Estimated by a model fitted to DFT

P4/nmm HfSiS(001) on Pm-3n W(100); ML-r2SCAN+rVV10; interfacial work of separation 2.6 J/m2
sodium(110) coating on lithium gallate (010) (β-NaFeO2 type); ML-r2SCAN+rVV10 (remark: this method failed a lab check: a work of adhesion's change between two substrates); interfacial work of separation 0.9 J/m2
film of hafnium disilicide (021) [Cmcm] on La2BiO2(101) [I4/mmm]; ML-r2SCAN+rVV10; interfacial work of separation 1.5 J/m2
Pm-3m TbHg(111) on I41/amd NbBO4(110); ML-r2SCAN+rVV10 (remark: this method failed a lab check: work of separation); interfacial work of separation 2.5 J/m2
film of trivanadium silicide (100) [Pm-3n] on Mn2Au(103) [I4/mmm]; ML-r2SCAN+rVV10; interfacial work of separation 3.3 J/m2
film of ruthenium(10-10) [P63/mmc] on Th2N2Te(101) [I4/mmm]; ML-r2SCAN+rVV10 (remark: this method failed a lab check: work of separation); interfacial work of separation 1.9 J/m2
film of dihafnium silicide (001) [I4/mcm] on thorium(111) [Fm-3m]; ML-r2SCAN+rVV10; interfacial work of separation 2.9 J/m2
film of chromium(110) [Im-3m] on molybdenum monocarbide (10-10) [P-6m2]; ML-r2SCAN+rVV10; interfacial work of separation 5.8 J/m2
film of ZrPtGe(100) [Pnma] on NbGa3(101) [I4/mmm]; ML-r2SCAN+rVV10; interfacial work of separation 3.6 J/m2
film of AuSn4(010) [Ccce] on magnesium diboride (10-11) [P6/mmm]; ML-r2SCAN+rVV10; interfacial work of separation 1.6 J/m2
film of calcium chloride (110) [Pnnm] on strontium pyroniobate (010) [Cmc21]; ML-r2SCAN+rVV10; interfacial work of separation 0.3 J/m2
film of palladium monosilicide (011) [Pnma] on YGa2(10-11) [P6/mmm]; ML-r2SCAN+rVV10; interfacial work of separation 2.1 J/m2
Pnnm CuSe2(010) on Cmcm TiSi2(010); ML-r2SCAN+rVV10; interfacial work of separation 1.8 J/m2
film of YRh2(111) [Fd-3m] on samarium(0001) [P63/mmc]; ML-r2SCAN+rVV10; interfacial work of separation 3 J/m2
film of strontium(0001) [P63/mmc] on YRh2(110) [Fd-3m]; ML-r2SCAN+rVV10; interfacial work of separation 2.4 J/m2
film of potassium zinc fluoride (100) [Pm-3m] on neodymium diselenide (100) [P21/c]; ML-r2SCAN+rVV10; interfacial work of separation 1 J/m2
film of Cu3Al(001) [Pmmn] on tantalum carbide (100) [Fm-3m]; ML-r2SCAN+rVV10; interfacial work of separation 2.2 J/m2
film of Hf5Si3(10-10) [P63/mcm] on Bi2Al4O9(100) [Pbam]; ML-r2SCAN+rVV10 (remark: this method failed a lab check: work of separation); interfacial work of separation 2.2 J/m2
film of rhenium(0001) [P63/mmc] on Y3GaO6(110) [Cmc21]; ML-r2SCAN+rVV10 (remark: this method failed a lab check: work of separation); interfacial work of separation 1.2 J/m2
film of copper(I) iodide (111)A [F-43m] on thorium disulfide (001) [Pnma]; ML-r2SCAN+rVV10; interfacial work of separation 0.7 J/m2
P6/mmm MgB2(10-11) on P-4m2 InGaSb2(100) [zincblende (110)]; ML-r2SCAN+rVV10 (remark: this method failed a lab check: work of separation); interfacial work of separation 1.2 J/m2
lead(111) coating on carbon(0001) (graphite structure); ML-r2SCAN+rVV10 (remark: this method failed its lab check); interfacial work of separation 0.4 J/m2
film of titanium dioxide (101) [I41/amd] on Sc4C3(110) [I-43d]; ML-r2SCAN+rVV10; interfacial work of separation 2.5 J/m2
Ga(010) on HfSiO4(101) (zircon structure); ML-r2SCAN+rVV10 (remark: this method failed a lab check: a work of adhesion's change between two substrates); interfacial work of separation 1.1 J/m2